Surrogate-model predictions

{"compound": "tetragonal FePt(100) on orthorhombic ZrGe2(021)", "method": "surrogate r2SCAN+rVV10", "ideal work of separation [J m⁻²]": 3.25}
{"compound": "cubic Pd3Sn(111) on trigonal BaMg2P2(0001)", "method": "surrogate r2SCAN+rVV10", "remark": "this method failed a lab check: work of separation", "ideal work of separation [J m⁻²]": 1.46}
{"compound": "P63/mmc Nb4AlC3(0001) on Pbcn Mo2C(010)", "method": "surrogate r2SCAN+rVV10", "ideal work of separation [J m⁻²]": 4.84}
{"compound": "hexagonal Zr(10-11) on orthorhombic FeP2(101)", "method": "surrogate r2SCAN+rVV10", "remark": "this method failed a lab check: work of separation", "ideal work of separation [J m⁻²]": 4.66}
{"compound": "cubic Nb3Pt(111) on tetragonal CoSn2(100)", "method": "surrogate r2SCAN+rVV10", "ideal work of separation [J m⁻²]": 3.25}
{"compound": "orthorhombic Pt3Ge2(101) on rhombohedral NaErS2(0001)", "method": "surrogate r2SCAN+rVV10", "remark": "this method failed a lab check: work of separation", "ideal work of separation [J m⁻²]": 0.67}
{"compound": "interface between Ni(111) and VSi-terminated V3Si(001)", "method": "surrogate r2SCAN+rVV10", "remark": "this method has passed no lab check, and failed one on pairs that react", "ideal work of separation [J m⁻²]": 4.94}
{"compound": "spinel ZnRh2O4(110) on cubic RbAu(110)", "method": "surrogate r2SCAN+rVV10", "ideal work of separation [J m⁻²]": 1.73}
{"compound": "tetragonal Hf5Te4(100) on cubic Nb3Ge(100)", "method": "surrogate r2SCAN+rVV10", "ideal work of separation [J m⁻²]": 2.58}
{"compound": "D8m W5Si3(100) on monoclinic Nb2Se3(10-1)", "method": "surrogate r2SCAN+rVV10", "ideal work of separation [J m⁻²]": 1.34}
{"compound": "Pm-3m YbIn(110) on Pm-3m Rb3AuO(110)", "method": "surrogate r2SCAN+rVV10", "remark": "this method failed a lab check: work of separation", "ideal work of separation [J m⁻²]": 0.93}
{"compound": "I4/mmm Gd2BiO2(001) on Fd-3m ZnFe2O4(100)", "method": "surrogate r2SCAN+rVV10", "remark": "this method failed a lab check: work of separation", "ideal work of separation [J m⁻²]": 3.38}
{"compound": "Be(0001) on Hf-ended HfB2(0001) (aluminium diboride structure)", "method": "surrogate r2SCAN+rVV10", "remark": "this method has passed no lab check, and failed one on pairs that react", "ideal work of separation [J m⁻²]": 4.16}
{"compound": "P63/mmc Mg(10-11) on P42/mnm Ti2N(111)", "method": "surrogate r2SCAN+rVV10", "ideal work of separation [J m⁻²]": 2.24}
{"compound": "rhombohedral Zr3O(10-11) on tetragonal ZrAl3(001)", "method": "surrogate r2SCAN+rVV10", "ideal work of separation [J m⁻²]": 3.18}
{"compound": "Pnma IrGe(001) on C2/m Sr2Ru3O10(10-1)", "method": "surrogate r2SCAN+rVV10", "ideal work of separation [J m⁻²]": 1.96}
{"compound": "P-6m2 MoP(10-10) on I4/mcm Fe2B(001)", "method": "surrogate r2SCAN+rVV10", "ideal work of separation [J m⁻²]": 4.74}
{"compound": "tetragonal Ni2B(110) on cubic LaPb3(100)", "method": "surrogate r2SCAN+rVV10", "ideal work of separation [J m⁻²]": 2.97}
{"compound": "P-6m2 NbN(10-11) on Pm-3m NiAl(110)", "method": "surrogate r2SCAN+rVV10", "ideal work of separation [J m⁻²]": 3.34}
{"compound": "hexagonal Mo2GaC(10-12) on CuAu-type NbIr(110)", "method": "surrogate r2SCAN+rVV10", "ideal work of separation [J m⁻²]": 4.3}
{"compound": "vacancy-ordered double perovskite Cs2ZrCl6(110) on rhombohedral Sr3P2O8(01-12)", "method": "surrogate r2SCAN+rVV10", "ideal work of separation [J m⁻²]": 0.37}
{"compound": "orthorhombic PtGe2(010) on half-Heusler YNiSb(110)", "method": "surrogate r2SCAN+rVV10", "remark": "this method failed a lab check: work of separation", "ideal work of separation [J m⁻²]": 1.92}
{"compound": "monoclinic YNbO4(22-1) on rhombohedral BiI3(0001)", "method": "surrogate r2SCAN+rVV10", "ideal work of separation [J m⁻²]": 0.32}
{"compound": "orthorhombic Pt2Ge3(100) on ζ-Fe2N-type W2C(111)", "method": "surrogate r2SCAN+rVV10", "ideal work of separation [J m⁻²]": 3.89}